Predictions of a model fitted to DFT for real and hypothetical materials (not first-principles results)

With ML-HSE06+SOC, we obtain for an AlAs1−xSbx (x = 0.8125)/CdS1−xTex (x = 0.25) heterostructure, pseudomorphic on GaSb(001) (remark: this method failed a lab check) a CBO (CdS0.75Te0.25 − AlAs0.1875Sb0.8125) of -1.0 eV.